Surrogate-model predictions

[ML-estimated HSE06] cubic diamond (carbon), Pd-K pair (Pd_C–Kᵢ) (remark: shallow levels aren't counted): E(+/2+) - E_VBM = 0.08 eV
[estimated HSE06] HfSiO4 (I41/amd), Ba on Hf's site next to Zn on Si's site: E_b for (Ba_Hf–Zn_Si)⁰ formed from Ba_Hf⁰ + Zn_Si⁰ (energy cost of separating the pair) = 1.07 eV
[estimated HSE06] diamond-cubic germanium, La-Sn pair (La_Ge–Sn_Ge): E_b for Fermi energy at mid-gap (energy cost of separating the pair) = -0.1 eV
[ML-r2SCAN] rock-salt magnesium oxide (Fm-3m), Feᵢ migration, q = +3: migration barrier = 0.88 eV
[ML-predicted HSE06] 3C-silicon carbide (F-43m), C-Ru pair (C_Si–Ru_C): E_b for neutral pair from neutral constituents (energy cost of separating the pair) = 2.32 eV
[estimated HSE06] bixbyite scandium oxide (Ia-3), V_Sc-mediated Mn_Sc diffusion, q = +1: migration barrier = 2.93 eV
[surrogate HSE06] CaF2 (Fm-3m), Be on Ca's site next to interstitial Na: E_b for Fermi energy at mid-gap (energy cost of separating the pair) = 0.68 eV
[estimated HSE06] zinc-blende gallium phosphide (F-43m), O-Cl pair (O_P–Clᵢ): E_b for neutral pair from neutral constituents (energy cost of separating the pair) = 2.15 eV
[ML-HSE06] 2H-aluminum nitride, C-Zn pair (C_N–Zn_Al) (remark: shallow levels aren't counted): E(3+/4+) - E_VBM = 0.85 eV
[ML-predicted HSE06] wurtzite GaN (P63mc), Hf on Ga's site next to Sc on Ga's site: E_b for Fermi energy at the conduction band edge (energy cost of separating the pair) = 0.1 eV
[ML-estimated HSE06] baddeleyite (zirconia), Ga-Zn pair (Ga_Zr–Zn_Zr): E_b for (Ga_Zr–Zn_Zr)⁰ formed from Ga_Zr⁰ + Zn_Zr⁰ (energy cost of separating the pair) = 1.15 eV
[estimated HSE06] monoclinic HfO2 (P21/c), C on Hf's site next to Na on Hf's site (remark: shallow levels aren't counted): E(5-/3-) - E_VBM = 4.93 eV
[ML-estimated HSE06] 2H-molybdenum disulfide (P6₃/mmc), Al-Mn pair (Al_Mo–Mnᵢ): E_b for (Al_Mo–Mnᵢ)⁰ formed from Al_Mo²⁻ + Mnᵢ²⁺ (energy cost of separating the pair) = 2.35 eV
[estimated HSE06] α-alumina (R-3c), As-C pair (As_O–Cᵢ) (remark: shallow levels aren't counted): E(3+/5+) - E_VBM = 0.82 eV
[estimated HSE06] α-quartz SiO2 (P3221), N on O's site next to interstitial O: E_b for (N_O–Oᵢ)⁺ formed from N_O⁺ + Oᵢ⁰ (energy cost of separating the pair) = 2.53 eV
[ML-predicted HSE06] rutile germanium dioxide, K-H pair (K_Ge–Hᵢ) (remark: shallow levels aren't counted): E(0/+) - E_VBM = 0.6 eV
[estimated r2SCAN] orthorhombic yttrium fluoride (Pnma), Taᵢ migration, q = +5: migration barrier = 2.64 eV
[estimated HSE06] HZO (Pc), Al-Mn pair (Al_Zr–Mn_Zr), chemically ordered alloy: E_b for (Al_Zr–Mn_Zr)²⁻ formed from Al_Zr⁻ + Mn_Zr⁻ (energy cost of separating the pair) = 0.1 eV
[ML-HSE06] diamond cubic Si (Fd-3m), interstitial Co next to interstitial vanadium (V, which isn't a vacancy) (remark: shallow levels aren't counted): E_CBM - E(+/2+) = 0.69 eV
[ML-predicted HSE06] wurtzite ZnO (P63mc), Mo on Zn's site next to Re on Zn's site: E_b for (Mo_Zn–Re_Zn)⁴⁺ formed from Mo_Zn²⁺ + Re_Zn²⁺ (energy cost of separating the pair) = -1.63 eV
[ML-predicted r2SCAN] β-gallium oxide (C2/m), Pdᵢ migration, q = +2: migration barrier = 0.83 eV
[estimated r2SCAN] GaAs (F-43m), W migration by the interstitial mechanism, zinc-blende, charge +1: migration barrier = 1.25 eV
[ML-estimated HSE06] cassiterite (tin dioxide), F at the O position complexed with the vanadium interstitial: E_b for Fermi energy at mid-gap (energy cost of separating the pair) = -1 eV
[surrogate r2SCAN] ZnTe (F-43m), Mn migration by the vacancy mechanism, zinc-blende, on Zn's site, paired with a vacancy of Zn, charge -1: migration barrier = 1.3 eV
[ML-estimated HSE06] c-boron nitride, C-Na pair (C_N–Na_B) (remark: shallow levels aren't counted): E(2-/-) - E_VBM = 3.07 eV
[estimated r2SCAN] zinc-blende aluminum arsenide (F-43m), Auᵢ migration, q = +1: migration barrier = 0.42 eV
[ML-estimated HSE06] IGZO (P2/m), Al-B pair (Al_Ga–B_In), chemically ordered alloy (remark: shallow levels aren't counted): E(0/+) - E_VBM = 0.35 eV
[surrogate HSE06] zinc-blende ZnSe (F-43m), Se on Zn's site next to Sn on Zn's site: E_b for neutral pair from neutral constituents (energy cost of separating the pair) = 0.78 eV
[ML-predicted r2SCAN] rhombohedral lithium tantalate (R3c), Wᵢ migration, q = +2: migration barrier = 2.16 eV
[estimated HSE06] zinc-blende SiGe, C-C pair (C_Ge–C_Si), chemically ordered alloy: E_b for (C_Ge–C_Si)⁰ formed from C_Ge⁰ + C_Si⁰ (energy cost of separating the pair) = -0.69 eV
[estimated HSE06] bixbyite yttrium oxide, Al-Cu pair (Al_Y–Cuᵢ) (remark: shallow levels aren't counted): E(+/2+) - E_VBM = 2.31 eV
[ML-HSE06] anatase titanium dioxide, P-Te pair (P_Ti–Te_O): E_b for (P_Ti–Te_O)⁷⁺ formed from P_Ti⁺ + Te_O⁶⁺ (energy cost of separating the pair) = 0.47 eV